Estimates, from a fitted model

# ML-estimated band gap [electronvolts]; ML-estimated melting temperature [K]
Gd(KS)₃: 3.29 1325
Al3LiTe5: 2.50 1138
Ti₉MnO₂₀: 2.86 1877
CuIn₀.₉Ga₀.₁Se₂: 1.06 1201
RbInGeO₄: 4.03 1471
SrLa₀.₀₄Y₀.₉₆Ge₄N₇: 3.39 1870
KAg₂Se₂: 1.05 1028
In1.9Cr0.1BP3O12: 4.45 1447
PtSeS: 0.85 1238
Ag₀.₈K₁.₂SrGeS₄: 2.73 1149
IrSe3: 0.64 1360
PBr₂.₇₆Al₀.₂₄: 3.09 375
Ba0.57Cr0.43O2: 2.39 1386
Sc₂Mn₀.₃Co₀.₇S₄: 1.60 1692
Al₁.₉₇Sn₀.₀₃O₃: 7.74 2131
Sr₂SeO₅: 4.23 1551
HoH₀.₇₄O₁.₂₆: 4.27 2078
Li₂LaIn₅Se₃O₇: 2.28 1517
Pd₂HgI₄: 1.63 622
ErCd₂AgS₄: 2.10 1368
Pr₄Te₃S₄ (#12): 1.30 1668
Li₂Zn₀.₇₂Hg₅.₂₈O₇: 2.30 936
Cr2GeS4: 1.02 1280
SiH₄C₀.₂Er₀.₈Br (#61): 4.04 595
KGdSe₂: 3.10 1685
Fe0.02Co2.98O4: 1.55 1862
HgFe₂Te₄: 0.24 961
NaTm₄Zn₂GaO₁₀: 4.56 1884
WO₀.₃₂Se₁.₆₈: 1.48 1528
Gd₃Si₂S₈I: 2.96 1517
Sr0.1SePb0.9: 0.43 1317
Rb₂PtBr₆: 1.81 797